Rough figures, taken from calculations and perturbed at random

1. α-quartz GeO2 in P3121, S on O's site: approximate HSE06 E(+1/0) − E_VBM 1.46 eV
2. β-Ga2O3, Sn substituting for Ga directly beside one Li atom in place of a host Ga atom: approximate HSE06 transition level above valence band (+2/+1) 0.89 eV
3. bixbyite Y2O3, Hf on Y's site next to a vacancy of O: approximate HSE06 (+1/0) level measured from the valence band maximum 4.77 eV
4. tetragonal rutile SnO2, N substituting for O paired with Zn in place of one Sn atom: approximate HSE06 location of ε(0/-2) above the valence band edge 2.15 eV
5. silicon, S_Si-Ni_i complex: approximate HSE06 (remark: S_Si–Ni_i(-1) has rearranged away from the named sites; S_Si–Ni_i(-2) has rearranged away from the named sites; at or just beyond a band edge in HSE06) thermodynamic -1/-2 level above the valence band 1.55 eV
6. m-ZrO2, Al substituting for Zr next to Ga replacing a Zr atom: approximate HSE06 (remark: the host may rearrange around Al_Zr–Ga_Zr(+1)) +1/0 level relative to the VBM 0.01 eV
7. α-Al2O3, first-neighbour pair formed by Ca on the Al sublattice and the Y_Al substitutional defect: approximate HSE06 ε(+2/+1) − E_V 0.08 eV
8. rock-salt MgO, B on the Mg site: approximate HSE06 (remark: some electrons of B_Mg(-2) may be the host's own) -1/-2 ionization level above the VBM 6.43 eV
9. monoclinic HfO2 in P21/c, Mg occupying one Hf site as a nearest neighbour of Mg occupying one Hf site: approximate HSE06 (remark: the host may rearrange around Mg_Hf–Mg_Hf(+1); a lower state of Mg_Hf–Mg_Hf(+1) may be missing; the host may rearrange around Mg_Hf–Mg_Hf(0)) ε(+1/0) above the valence band maximum 0.19 eV
10. HfZrO4 in Pc, nearest-neighbour configuration of Y on the Zr sublattice and the W_Hf substitutional defect, an ordered alloy: approximate HSE06 transition level for -1/-2 relative to the VBM 5.08 eV
11. wurtzite GaN, single Cd atom replacing Ga directly beside C on the N sublattice: approximate HSE06 +2/-1 level relative to the VBM 0.65 eV
12. quartz (SiO2) in P3221, single Sn atom replacing Si with substitutional S on the O site as its nearest neighbour: approximate HSE06 transition level above valence band (+1/0) 1.09 eV
13. wurtzite AlN in P63mc, Ca_Al substitution next to a vacancy on the N site: approximate HSE06 ε(-1/-2) above the valence band maximum 5.21 eV
14. bixbyite In2O3, carbon on the oxygen site next to an extra, interstitial fluorine atom: approximate HSE06 (remark: C_O–F_i(+3) can rearrange into a lower defect; C_O–F_i(+3) may not be converged; C_O–F_i(+2) can rearrange into a lower defect) transition level above valence band (+3/+2) 2.1 eV
15. zinc-blende GaAs, single Mg atom replacing Ga paired with an empty As lattice site at nearest-neighbour distance: approximate HSE06 transition level for +2/0 relative to the VBM 0.13 eV
16. crystalline InGaZnO4, with Ga and Zn ordered in rows, silicon substituting for gallium next to a vacant oxygen site: approximate HSE06 +3/+1 level relative to the VBM 2.28 eV
17. diamond, substitutional Be on the C sublattice paired with S in place of one C atom: approximate HSE06 0/-1 level, VBM-referenced 5.17 eV